compound  theory  result
Fm-3m GeTe(110) on Pm-3m Ca3SnO(110)  ML-r²SCAN+rVV10 with HSE06 band edges  barrier height for holes going from GeTe to Ca3SnO -0.50 eV
TiO2(100) (P42/mnm)/monoclinic Y2SiO5(10-1)  ML-r²SCAN+rVV10 with HSE06 band edges  barrier height for holes going from TiO2 to Y2SiO5 0.46 eV